Surrogate-model predictions

TaSi2(0001) (P6422) on top of CuAu(101) (P4/mmm); estimated r2SCAN+rVV10; interfacial work of separation: 3 J/m^2
Mo2C(010) (Pbcn) on top of CuS2(110) (Pa-3); estimated r2SCAN+rVV10; interfacial work of separation: 3.29 J/m^2